Rough figures, taken from calculations and perturbed at random

approximate HSE06 gives a Be atom occupying a Si site paired with a S atom occupying a C site in 4H-SiC in P63mc a binding energy associated with Be_Si(-2) + S_C(+2) → Be_Si–S_C(0) of 3.37 eV.

approximate HSE06 gives a single Ga atom replacing Al and substitutional Si on the Al site on neighbouring sites in α-Al2O3 (remark: some electrons of Ga_Al–Si_Al(-3) may be the host's own; some electrons of Ga_Al(-2) may be the host's own; some electrons of Si_Al(-3) may be the host's own) a binding energy at E_F = the conduction band's bottom of 0.18 eV.

approximate HSE06 gives substitutional Lu on the Hf site next to one Ti atom in place of a host Hf atom in monoclinic HfO2 a complex binding energy for total charge 0 of -0.14 eV.

approximate HSE06 predicts that the 1NN complex of the V_Al defect with the Ca_La substitutional defect in rhombohedral LaAlO3 has a pair binding energy at total charge -4 of -0.19 eV.